Values estimated by a neural network for known or invented materials.

Calculations on Ba15Cu7Mo7RuO47 (I4mm) (temperature: 300) with ML-r2SCAN yield a Tr(κL)/3 of the isotopically pure material at 300 K (BTE, r2SCAN functional) of 2.0 W m⁻¹ K⁻¹. With ML-r²SCAN+U, we obtain for CaTi3SeO8 (P2221) (at 300 K) a monoisotopic lattice thermal conductivity of 2.6 W m⁻¹ K⁻¹. Calculations on LiZnSb (P63mc) with ML-r2SCAN yield a Tr(κL)/3 of the isotopically pure material at 300 K (BTE, r2SCAN functional) of 2.0 W m⁻¹ K⁻¹. Calculations on Ga4SnAs2Se (I-42m) with ML-r²SCAN+rVV10 yield a Tr(κL)/3 of the isotopically pure material at 300 K (BTE, r2SCAN functional) of 14 W m⁻¹ K⁻¹. Calculations on Mg4As2O9 (P-3c1) (at 300 K) with ML-r2SCAN yield a monoisotopic lattice thermal conductivity of 11 W m⁻¹ K⁻¹. Calculations on CuFe(CO3)2 (P-1) (at 300 K) with ML-r²SCAN+U yield a monoisotopic lattice thermal conductivity of 6 W m⁻¹ K⁻¹. With ML-r²SCAN+rVV10, we obtain for Be2PbSiP4 (I-4) a Tr(κL)/3 of the isotopically pure material at 300 K (BTE, r2SCAN functional) of 33 W m⁻¹ K⁻¹. With ML-r²SCAN+rVV10, we obtain for CuAu3Ga3AlTe8 (P2) (temperature: 300) a Tr(κL)/3 of the isotopically pure material at 300 K (BTE, r2SCAN functional) of 0.5 W m⁻¹ K⁻¹. Calculations on SrInSbO (P63mc) (at 300 K) with ML-r2SCAN yield a monoisotopic lattice thermal conductivity of 4 W m⁻¹ K⁻¹. Calculations on CsYMg4S6 (R-3m) (temperature: 300) with ML-r2SCAN yield a Tr(κL)/3 of the isotopically pure material at 300 K (BTE, r2SCAN functional) of 7 W m⁻¹ K⁻¹. Calculations on SrYIO6 (P312) (at 300 K) with ML-r2SCAN yield a monoisotopic lattice thermal conductivity of 5 W m⁻¹ K⁻¹. Calculations on RbTi2N3 (P-3m1) (temperature: 300) with ML-r2SCAN yield a Tr(κL)/3 of the isotopically pure material at 300 K (BTE, r2SCAN functional) of 8 W m⁻¹ K⁻¹. Calculations on Ag2ZrTeO6 (C2/m) (at 300 K) with ML-r2SCAN yield a monoisotopic lattice thermal conductivity of 2.8 W m⁻¹ K⁻¹. Calculations on CuFe2Rh3S8 (R3m) (temperature: 300) with ML-r2SCAN yield a Tr(κL)/3 of the isotopically pure material at 300 K (BTE, r2SCAN functional) of 10 W m⁻¹ K⁻¹. Calculations on AgCoPaO4 (Imma) (at 300 K) with ML-r²SCAN+U yield a monoisotopic lattice thermal conductivity of 2.1 W m⁻¹ K⁻¹. With ML-r²SCAN+U, we obtain for FeInCrO4 (Imma) (at 300 K) a monoisotopic lattice thermal conductivity of 22 W m⁻¹ K⁻¹.